According to ML-r2SCAN + spin-orbit coupling, Bi$_{2}$Ga$_{8}$Zn$_{6}$BaO$_{22}$ (space group C2, monoclinic) has a coefficient α of the SOC-induced valence-band spin splitting of 0.0811 eV Å.
According to ML-DFT-r2SCAN, Al$_{4}$La (space group I4/mmm, tetragonal) (remark: probably metallic, and in good metals electrons carry most of the heat) has a κ$_{L}$,min of 0.773 W/mK.
At the ML-r2SCAN+U level, Co$_{2}$Fe$_{2}$NaCs$_{4}$F$_{17}$ (space group I4/mmm, tetragonal) shows a saturation magnetisation μ_0M_s of 0.003 T.
At the ML-DFT-r2SCAN level, Sc$_{2}$SrF$_{8}$ (space group Pn-3, cubic) shows an A^U of 1.20.
At the ML-DFT-r2SCAN level, Sr5W2C7 (space group Cmmm) shows a hyperbolic bandwidth of 0.041 eV.
At the ML-DFT-r2SCAN level, Rh$_{5}$WSi$_{4}$ (space group R-3m, rhombohedral) shows a 700–1350 nm absorption cross section per volume of a sphere in water in the small-particle limit of 5.60 μm²/μm³.
At the ML-r2SCAN+rVV10 level, HgCaBaTe$_{3}$ (space group Cmcm, orthorhombic) shows a bulk modulus under hydrostatic loading of 32 GPa.
At the ML-DFT-r2SCAN level, Ti$_{9}$Ta$_{8}$C$_{9}$ (space group P2$_{1}$/m, monoclinic) shows a smallest principal Drude plasma energy ħω_p of 1.94 eV.